## a-Ti<sub>0.62</sub>Al<sub>0.3</sub>Ga<sub>0.08</sub>O<sub>1.81</sub>
ML-DFT (r2SCAN) results
remark: a learned potential made the glass
static k value: 20.5